However they are worded, all statements below give machine-learned estimates of the named method's results, not calculations or measurements. Some random noise has been added.

System: the nearest-neighbour pair of a single Br atom replacing O and Cl substituting for O in ZnO (P63mc); functional: estimated HSE06; pairing energy (isolated neutral defects minus neutral pair, positive if bound): about -0.2 eV.
For reference, the estimated r2SCAN segregation energy (minimum dopant energy over interface sites minus its energy within the semiconductor) for interstitial N at the interface that Si(001) forms with Nb3Rh (remark: an idealized interface) is -1.96 eV.
As for a single Zn atom replacing Si at the interface of SiGe(110) with an overlayer of PdTe2 (remark: an idealized interface), the solute segregation energy (energy with the dopant at its preferred interface site less that with it in the semiconductor) with estimated r2SCAN comes out at -1.13 eV.
We report the estimated r2SCAN relaxed separation work (lower of the values for leaving the impurity on the film or on the substrate) for Sn(100)/Ta2O5(100) (B-type pentoxide structure) with Si at a coverage of 0.58 ML between film and substrate (remark: not checked against measurements) as 0.44 J/m2.
The predicted pair dissociation energy (energy needed to split the neutral pair into isolated neutral defects) for In2O3 (Ia-3) with an interstitial vanadium atom sitting right next to Co at an interstitial site, using estimated HSE06, is about 1.6 eV.
The estimated r2SCAN+rVV10 interfacial work of separation (both surfaces relaxed, impurity retained by the one that binds it more strongly) for the Bi(0001)/In2O3(110) (bixbyite structure) interface with C at a dose of 2.1e14 cm^-2 (remark: this method failed a lab check: a work of adhesion's change between two substrates) is about 0.54 J/m².
Our estimated HSE06 estimate of the complex binding energy (sum of the two neutral formation energies minus that of the neutral pair) for a pair of adjacent defects in ZrO2 (P21/c) comprising Ti at a site normally held by Zr and an interstitial S atom is 1.2 eV.
For Be occupying one Si site placed at the Nb3Ir (relaxed from COD 4124664)-on-Si(111) interface (remark: an idealized interface), estimated r2SCAN gives the segregation energy (minimum dopant energy over interface sites minus its energy within the semiconductor) as -2.0 eV.
